Note: every value here is a machine-learned estimate of the named method's result; none was calculated or measured. Some random noise has been added.

Using estimated r²SCAN, we find that the impurity-modified work of separation for Sn(100) deposited over 12.0 atoms/nm² of B on KCl(001) (remark: not checked against measurements) is 0.10 J/m2.
For the TiN(001)/TiB(210) interface with 14.0 atoms/nm² of H (remark: this method has passed no lab check, and failed one on pairs that react), estimated r2SCAN+rVV10 gives the interfacial work of separation (both surfaces relaxed, impurity retained by the one that binds it more strongly) as about 0.3 J/m2.
In estimated r²SCAN, the segregation energy per atom (most stable interface position minus a position inside the semiconductor) associated with a single B atom replacing Si at the interface between PdSn4 (relaxed from COD 1536196) and Si(110) (remark: an idealized interface) is -0.9 eV.
Turning to a vacancy on the Al sublattice adjacent to Zn at the Al position in AlAs, the estimated HSE binding energy (positive if they attract) (between neutral defects) amounts to 0.6 eV.
According to estimated HSE, the interstitial trapping energy for one Ru atom in an interstitial position trapped by a vacancy with two Bi on neighbouring lattice sites in elemental silicon (Si) (remark: all defects neutral) equals 2.24 eV.
Our estimated r2SCAN+rVV10 estimate of the relaxed work of adhesion for an overlayer of W(110) on Nb2O5(110) with Cl impurities at 6.8e14 cm⁻² at the buried interface (remark: this method failed a lab check: a work of adhesion's change between two substrates) is about 0.2 J/m2.
Estimated r²SCAN | a layer of Tl(0001) on a substrate of TiC(001) with 4.7 atoms/nm² of B sandwiched between them (remark: not checked against measurements) | relaxed separation work (lower of the values for leaving the impurity on the film or on the substrate) | 1.04 J/m2
This section concerns the Mo(110)/ZrC(110) interface with F impurities at 1.3e15 cm⁻² (remark: not checked against measurements), whose relaxed work of separation (impurity left on the energetically preferred surface) in estimated r²SCAN is about 2.05 J/m2.
Within the estimated HSE approximation, the binding energy (neutral pair from neutral constituents, positive if bound) for the Fe_Si–Alᵢ complex in zinc-blende Si₀.₅Ge₀.₅ (ordered alloy) takes the value 2.7 eV.
The estimated HSE result for the pair binding energy (> 0 is attractive) for neutral pair from neutral constituents of a complex of a lithium atom occupying an aluminum lattice site and a niobium atom occupying a lanthanum lattice site (Li(Al)–Nb(La)) in rhombohedral lanthanum aluminum oxide (R-3c) is 5.6 eV.
For Co at an interstitial site at an interface site in the La2O3/Si(001) stack (remark: an idealized interface; a learned potential made the glass), the interface segregation energy (lowest-energy interface site minus semiconductor bulk site) at the estimated r²SCAN level of theory is -0.2 eV.
Question: For vanadium on Ge's site next to interstitial Pt in diamond-cubic Ge (Fd-3m), what is the Eb (> 0 is attractive) for neutral pair from neutral constituents in estimated HSE? Answer: 1.23 eV.
